Estimated by a model fitted to DFT

## cubic HfIr3 (100)/tetragonal MnPt (001) junction
estimated r²SCAN+rVV10 results
interfacial work of separation: 6.21 J m-2

## Pb (001) bonded to ZrO2 (−111) (baddeleyite type)
estimated r²SCAN+rVV10 results
remark: this method failed a lab check: a work of adhesion's change between two substrates
interfacial work of separation: 0.45 J m-2